Rough figures, taken from calculations and perturbed at random.

Entry for Te incorporated on the N sublattice at the Al0.25Ga0.75N-on-GaN(0001) interface (sheet concentration of 2.85×10¹⁴ atoms/cm²): approximate DFT-HSE06 shift in band alignment of Al0.25Ga0.75N with respect to GaN = 0.12 eV.
Within the approximate DFT-HSE06 approximation, the band offset shift (GaAs − Ge) for substitutional Pb on the Ge site at the GaAs/Ge(001) interface (sheet concentration of 1.55×10¹⁴ atoms/cm²) takes the value about 0.07 eV.
The value we adopt for the approximate DFT-r2SCAN shift in band alignment of Al0.25Ga0.75N with respect to GaN of indium substituted for aluminum or gallium at the interface between Al0.25Ga0.75N and the GaN(0001) substrate (sheet concentration of 2.85×10¹⁴ atoms/cm²) is about -0.11 eV.
In the approximate DFT-r2SCAN description of aluminum substituted for gallium or indium at the interface between In0.25Ga0.75N and the GaN(0001) substrate (sheet concentration of 2.85×10¹⁴ atoms/cm²), the shift in band alignment of In0.25Ga0.75N with respect to GaN is 0.0 eV.
Modelling Cl as an interstitial at the interface of In0.5Ga0.5As on InP(001) (1.43×10¹⁴ per cm²) (remark: a nearly equal site gives another shift) with approximate DFT-HSE06, one finds that the shift in band alignment of In0.5Ga0.5As with respect to InP is -0.11 eV.
The approximate DFT-r2SCAN prediction for the change in band offsets (germanium relative to silicon) of Sn_Ge or Sn_Si at the Ge/Si(110) interface (sheet concentration of 1.59×10¹⁴ atoms/cm²) is about -0.01 eV.
The change in the band offsets of Si relative to Si0.75Ge0.25 for substitutional Sn on Ge or Si sites at the Si/Si0.75Ge0.25(001) heterointerface (sheet concentration of 1.66×10¹⁴ atoms/cm²) (remark: the alloy is an ordered stand-in), according to approximate DFT-HSE06, is about 0.0 eV.
